Values estimated by a neural network for materials that may not exist:

Q: What does ML-r2SCAN give for Sr2ZnIn3Ru3Rh4(102) (space group Pmma)?
A: The WF is 3.67 eV.

Q: What does ML-HSE06 give for niobium on the magnesium site in Mg2ZnO3 (space group Cmc21) (remark: further charges may be stable)?
A: The ε(+/0) − Ev is 4.08 eV.

Task: estimate the ML-r²SCAN+rVV10 with HSE06 band edges result for the titanium cobalt antimonide (110)/cubic cesium lead bromide (110) interface.
Answer: VBO (film − the substrate) 0.00 eV

Q: What does ML-r2SCAN give for Zr3AgZn2 (space group P4/mmm)?
A: The modulus of rigidity (G) is 34.3 GPa.